Machine-learning estimates, not calculations

ML-DFT-HSE06 predicts that Zr migration by the interstitial mechanism in ZnS [F-43m] (zinc-blende, charge +3) has a migration barrier of 1.59 eV.

estimated DFT-HSE06 predicts that He interstitial migration in β-gallium(III) oxide (q = 0) has a migration barrier of 0.54 eV.